Approximate values: calculated results with some random noise added.

Approximate r2SCAN+rVV10 with HSE06 band edges predicts the barrier height for holes going from the film to the substrate for the monoclinic Bi2Se3O10(100)/NaCl-type HoN(100) heterointerface (remark: 4f levels left out) to be about -2.7 eV.
Estimated barrier height for holes going from the film to the substrate for the cubic SiGe(110)/rhombohedral KHoS2(10-14) heterointerface (remark: 4f levels left out) (approximate r2SCAN+rVV10 with HSE06 band edges): about 1.40 eV.
Note on the monoclinic ZrS3(001)/loellingite FeAs2(010) heterointerface: barrier height for holes going from the film to the substrate with approximate r2SCAN+rVV10 with HSE06 band edges is about -1.35 eV.
If you need the barrier height for holes going from the film to the substrate for the monoclinic As2Te3(100)/rhombohedral Y6WO12(10-11) heterointerface, approximate r2SCAN+rVV10 with HSE06 band edges gives about 1.84 eV.
Question: For Pnma GeS(100) on P-3m1 HfS2(0001), what is the barrier height for holes going from the film to the substrate in approximate r2SCAN+rVV10 with HSE06 band edges? Answer: 1.67 eV.
Property: barrier height for holes going from the film to the substrate; system: the t-ZrO2(101)/monoclinic V2O5(001) heterointerface; approximate r2SCAN+rVV10 with HSE06 band edges value: about 1.58 eV.
For the cubic ZnTe(110)/orthorhombic GeSe(001) heterointerface, we find the approximate r2SCAN+rVV10 with HSE06 band edges barrier height for holes going from the film to the substrate to be -0.8 eV.
Evaluating the barrier height for holes going from the film to the substrate for F-43m BP(100) on Ia-3 Lu2O3(100) with approximate r2SCAN+rVV10 with HSE06 band edges gives 3.9 eV.
